Estimated by a model fitted to DFT

Q: What does ML-estimated hybrid DFT (HSE06) give for the La<sub>Zn</sub>–Cd<sub>Zn</sub> complex in zinc blende ZnS (space group No. 216)?
A: The binding energy E<sub>b</sub> (> 0 is attractive) for (Cd<sub>Zn</sub>–La<sub>Zn</sub>)<sup>+</sup> from Cd<sub>Zn</sub><sup>0</sup> + La<sub>Zn</sub><sup>+</sup> is 0.06 eV.

Task: estimate the ML-estimated hybrid DFT (HSE06) result for Be on In's site next to Ca on Zn's site in InGaZnO4 (space group P2/m) (an ordered alloy).
Answer: binding energy E<sub>b</sub> (> 0 is attractive) for (Be<sub>In</sub>–Ca<sub>Zn</sub>)<sup>+</sup> from Be<sub>In</sub><sup>+</sup> + Ca<sub>Zn</sub><sup>0</sup> 0.67 eV

Q: What does ML-predicted hybrid DFT (HSE06) give for the N<sub>i</sub>–F<sub>O</sub> complex in monoclinic Ga<sub>2</sub>O<sub>3</sub>?
A: The binding energy E<sub>b</sub> (> 0 is attractive) for n-type limit, E<sub>F</sub> = E<sub>c</sub> is 1.13 eV.

Task: estimate the ML-predicted hybrid DFT (HSE06) result for the Cu<sub>i</sub>–Mg<sub>Si</sub> complex in quartz (SiO<sub>2</sub>) (space group No. 154).
Answer: binding energy E<sub>b</sub> (> 0 is attractive) for (Mg<sub>Si</sub>–Cu<sub>i</sub>)<sup>2+</sup> from Mg<sub>Si</sub><sup>0</sup> + Cu<sub>i</sub><sup>2+</sup> 1.98 eV

Task: estimate the ML-hybrid DFT (HSE06) result for the Zn<sub>i</sub>–Zn<sub>i</sub> complex in zincite (ZnO).
Answer: binding energy E<sub>b</sub> (> 0 is attractive) for E<sub>F</sub> = E<sub>v</sub> + E<sub>g</sub>/2 -1.61 eV

Task: estimate the ML-hybrid DFT (HSE06) result for Mo on Ge's site next to Sc on Ge's site in α-quartz GeO2 (space group P3121).
Answer: binding energy E<sub>b</sub> (> 0 is attractive) for n-type limit, E<sub>F</sub> = E<sub>c</sub> 0.28 eV

Q: What does ML-estimated hybrid DFT (HSE06) give for the Ni<sub>i</sub>–Sr<sub>Hf</sub> complex in m-HfO<sub>2</sub>?
A: The binding energy E<sub>b</sub> (> 0 is attractive) for neutral pair from neutral constituents is 4.55 eV.

Task: estimate the ML-hybrid DFT (HSE06) result for the Co<sub>i</sub>–Be<sub>i</sub> complex in diamond cubic Si (space group No. 227).
Answer: binding energy E<sub>b</sub> (> 0 is attractive) for neutral pair from neutral constituents 0.59 eV

Task: estimate the ML-hybrid DFT (HSE06) result for the Co<sub>i</sub>–Zr<sub>Si</sub> complex in 4H-SiC (space group No. 186).
Answer: binding energy E<sub>b</sub> (> 0 is attractive) for (Zr<sub>Si</sub>–Co<sub>i</sub>)<sup>0</sup> from Zr<sub>Si</sub><sup>0</sup> + Co<sub>i</sub><sup>0</sup> 0.77 eV

Task: estimate the ML-hybrid DFT (HSE06) result for P on Si's site next to Se on Si's site in zinc-blende SiGe (space group F-43m) (an ordered alloy).
Answer: binding energy E<sub>b</sub> (> 0 is attractive) for (P<sub>Si</sub>–Se<sub>Si</sub>)<sup>2+</sup> from P<sub>Si</sub><sup>+</sup> + Se<sub>Si</sub><sup>+</sup> -0.19 eV

Task: estimate the estimated hybrid DFT (HSE06) result for the O<sub>i</sub>–W<sub>Al</sub> complex in alpha-Al<sub>2</sub>O<sub>3</sub>.
Answer: binding energy E<sub>b</sub> (> 0 is attractive) for (W<sub>Al</sub>–O<sub>i</sub>)<sup>+</sup> from W<sub>Al</sub><sup>+</sup> + O<sub>i</sub><sup>0</sup> 1.77 eV

Q: What does ML-hybrid DFT (HSE06) give for B on W's site next to interstitial Na in 2H-WS2 (space group P63/mmc)?
A: The binding energy E<sub>b</sub> (> 0 is attractive) for (B<sub>W</sub>–Na<sub>i</sub>)<sup>-</sup> from B<sub>W</sub><sup>2-</sup> + Na<sub>i</sub><sup>+</sup> is 1.26 eV.